Estimates for ideal, clean interfaces

At the estimated r2SCAN+rVV10 level, Cmcm HfSi<sub>2</sub>(021)/P6<sub>3</sub>/mcm Zr<sub>5</sub>Al<sub>3</sub>C(10-10) shows a W<sub>sep</sub> of 3.19 J m⁻².

At the estimated r2SCAN+rVV10 level, P2<sub>1</sub>2<sub>1</sub>2<sub>1</sub> BaSiO<sub>3</sub>(001)/Fm-3m GeTe(110) shows a W<sub>sep</sub> of 0.44 J m⁻².

According to estimated r2SCAN+rVV10, Fm-3m ScSb(100) on R-3m RbErS2(0001) (remark: this method failed a lab check: work of separation) has a W<sub>sep</sub> of 0.24 J m⁻².

According to estimated r2SCAN+rVV10, P4<sub>2</sub>/mnm MgF<sub>2</sub>(110)/I4/mmm K<sub>2</sub>MgH<sub>4</sub>(001) has a W<sub>sep</sub> of 0.4 J m⁻².

At the estimated r2SCAN+rVV10 level, P2<sub>1</sub>2<sub>1</sub>2 Pd<sub>7</sub>Se<sub>4</sub>(010)/I4/mmm Ba<sub>2</sub>ZrS<sub>4</sub>(110) (remark: this method failed a lab check: work of separation) shows a W<sub>sep</sub> of 1.17 J m⁻².

According to estimated r2SCAN+rVV10, P4/nmm Ta<sub>2</sub>Se(001)/Pnma Nb<sub>2</sub>C(100) has a W<sub>sep</sub> of 1.85 J m⁻².

At the estimated r2SCAN+rVV10 level, Tl(0001) on ZnAl2O4(001) (spinel structure) (remark: this method failed a lab check: a work of adhesion's change between two substrates) shows a W<sub>sep</sub> of 0.47 J m⁻².

At the estimated r2SCAN+rVV10 level, Fm-3m Co<sub>2</sub>FeAl(110)/Fd-3m SrPd<sub>2</sub>(110) shows a W<sub>sep</sub> of 2.87 J m⁻².

At the estimated r2SCAN+rVV10 level, P4/mmm NbIr(100) on Cmc21 Sr2Nb2O7(010) (remark: this method failed a lab check: work of separation) shows a W<sub>sep</sub> of 2.74 J m⁻².

According to estimated r2SCAN+rVV10, Pm-3m LaPd3(111) on Fm-3m NiSi2(111) has a W<sub>sep</sub> of 2.52 J m⁻².

According to estimated r2SCAN+rVV10, I4/mmm La<sub>2</sub>BiO<sub>2</sub>(103)/P6<sub>3</sub>/mmc Zr(10-11) has a W<sub>sep</sub> of 2.16 J m⁻².

According to estimated r2SCAN+rVV10, Fm-3m Co<sub>2</sub>MnAl(110)/Fm-3m HoS(100) has a W<sub>sep</sub> of 2.12 J m⁻².

At the estimated r2SCAN+rVV10 level, Fm-3m ThN(100) on P-3m1 SrZn2As2(10-11) (remark: this method failed a lab check: work of separation) shows a W<sub>sep</sub> of 0.99 J m⁻².

At the estimated r2SCAN+rVV10 level, P63/mmc SrCuAs(10-10) on Pbcn Rh2S3(100) shows a W<sub>sep</sub> of 1.39 J m⁻².

At the estimated r2SCAN+rVV10 level, Pbcn W<sub>2</sub>C(101)/I4/mcm KN<sub>3</sub>(100) (remark: this method failed a lab check: work of separation) shows a W<sub>sep</sub> of 1.19 J m⁻².

At the estimated r2SCAN+rVV10 level, Pnma Mg<sub>2</sub>SiO<sub>4</sub>(010)/P2<sub>1</sub>2<sub>1</sub>2<sub>1</sub> Ag<sub>2</sub>GeO<sub>3</sub>(010) shows a W<sub>sep</sub> of 1.84 J m⁻².

According to estimated r2SCAN+rVV10, P63/mmc Re(10-10) on Fm-3m CdF2(110) (remark: this method failed a lab check: work of separation) has a W<sub>sep</sub> of 1.64 J m⁻².

At the estimated r2SCAN+rVV10 level, Pm-3m YbHg(110) on Fm-3m Li2Se(111) (remark: this method failed a lab check: work of separation) shows a W<sub>sep</sub> of 0.82 J m⁻².

According to estimated r2SCAN+rVV10, Cmcm ZrSi<sub>2</sub>(001)/Pnma Ni<sub>2</sub>Si(001) has a W<sub>sep</sub> of 3.76 J m⁻².

At the estimated r2SCAN+rVV10 level, I4/mmm ZrAl<sub>3</sub>(001)/I4/m Zr<sub>5</sub>Te<sub>4</sub>(100) shows a W<sub>sep</sub> of 0.87 J m⁻².

According to estimated r2SCAN+rVV10, Pm-3m HoTl(100)/Fm-3m NaBr(100) (remark: this method failed a lab check: work of separation) has a W<sub>sep</sub> of 0.54 J m⁻².

According to estimated r2SCAN+rVV10, P4/mbm Nb3B2(111) on I4/mcm Zr2Si(101) has a W<sub>sep</sub> of 4.02 J m⁻².

According to estimated r2SCAN+rVV10, Fm-3m SnTe(110) on Fd-3m La2Zr2O7(110) has a W<sub>sep</sub> of 0.47 J m⁻².

At the estimated r2SCAN+rVV10 level, P6<sub>3</sub>/mmc Be(10-10)/R-3c AlF<sub>3</sub>(01-12) (remark: this method failed a lab check: work of separation) shows a W<sub>sep</sub> of 0.72 J m⁻².